ML-r2SCAN with HSE06 band edges gives a mercury monovacancy in Rb₂HgSiSe₄ (I4̄2m, No. 121) (in the growth regime where the defect forms most readily) (remark: further charges may be stable) a defect formation energy at mid-gap of 0.69 eV. ML-r2SCAN+rVV10 with HSE06 band edges predicts that a silicon-on-arsenic substitution in MgSnAsP (I2₁2₁2₁, No. 24) (in the growth regime where the defect forms most readily) (remark: further charges may be stable) has a defect formation energy at mid-gap of 2.14 eV. an ML model of the study of a defect (r2SCAN, against HSE06's band edges) gives a scandium-on-gallium substitution in Ag₂Ga₂SeS₃ (C2, No. 5) (remark: further charges may be stable) an E_f(defect) at E_F = (E_V + E_C)/2 for the most favorable chemical potentials of 0.73 eV. an ML model of the study of a defect (r2SCAN, against HSE06's band edges) predicts that a vanadium-on-copper substitution in Cu₂HgGeTeS₃ (Cm, No. 8) (remark: further charges may be stable) has an E_f(defect) at E_F = (E_V + E_C)/2 for the most favorable chemical potentials of 1.57 eV. an ML model of the study of a defect (r2SCAN, against HSE06's band edges) gives interstitial gold in Al₄GeO₈ (C2/m, No. 12) (remark: further charges may be stable) an E_f(defect) at E_F = (E_V + E_C)/2 for the most favorable chemical potentials of 3.36 eV. ML-r2SCAN+rVV10 with HSE06 band edges gives a silicon-on-tellurium substitution in In₇GaTe₁₂ (P1, No. 1) (in the growth regime where the defect forms most readily) (remark: further charges may be stable) a defect formation energy at mid-gap of 2.15 eV. an ML model of the study of a defect (r2SCAN, against HSE06's band edges) gives an erbium-on-silver substitution in Ag₃Cu₃P₂S₈ (P1, No. 1) (remark: further charges may be stable) an E_f(defect) at E_F = (E_V + E_C)/2 for the most favorable chemical potentials of 2.86 eV. ML-r2SCAN with HSE06 band edges gives an aluminum-on-magnesium substitution in L-Mg₂NF (in the growth regime where the defect forms most readily) (remark: further charges may be stable) a defect formation energy at mid-gap of 0.49 eV. ML-r2SCAN+rVV10 with HSE06 band edges predicts that an aluminum-on-beryllium substitution in KLuBeS₃ (Cmcm, No. 63) (in the growth regime where the defect forms most readily) (remark: further charges may be stable) has a defect formation energy at mid-gap of -0.09 eV. an ML model of the study of a defect (r2SCAN+rVV10, against HSE06's band edges, with one trapped carrier's self-interaction removed) gives a fluorine-on-selenium substitution in Mg₂Cd₃Se₅ (I4̄m2, No. 119) (remark: further charges may be stable) an E_f(defect) at E_F = (E_V + E_C)/2 for the most favorable chemical potentials of 1.19 eV. ML-r2SCAN+rVV10 with HSE06 band edges gives a strontium monovacancy in MgSr₂ZnTe₄ (I4̄, No. 82) (in the growth regime where the defect forms most readily) (remark: further charges may be stable) a defect formation energy at mid-gap of 0.61 eV. ML-r2SCAN with HSE06 band edges gives a tellurium monovacancy in CdZn₇Te₈ (F4̄3m, No. 216) (in the growth regime where the defect forms most readily) (remark: further charges may be stable) a defect formation energy at mid-gap of 1.96 eV. ML-r2SCAN+rVV10 with HSE06 band edges gives a selenium monovacancy in Sr₂GeSe₄ (Ama2, No. 40) (in the growth regime where the defect forms most readily) (remark: further charges may be stable) a defect formation energy at mid-gap of 1.49 eV. an ML model of the study of a defect (r2SCAN, against HSE06's band edges) gives interstitial arsenic in Si₂AlAs (I4̄2d, No. 122) (remark: further charges may be stable) an E_f(defect) at E_F = (E_V + E_C)/2 for the most favorable chemical potentials of 3.60 eV. ML-r2SCAN with HSE06 band edges gives nitrogen on the boron site in Ga₇BN₈ (Cm, No. 8) (in the growth regime where the defect forms most readily) (remark: further charges may be stable) a defect formation energy at mid-gap of 6.42 eV. ML-r2SCAN+rVV10 with HSE06 band edges gives an oxygen monovacancy in Cs₅Nb₂O₄Cl₉ (Immm, No. 71) (in the growth regime where the defect forms most readily) (remark: further charges may be stable) a defect formation energy at mid-gap of 0.82 eV.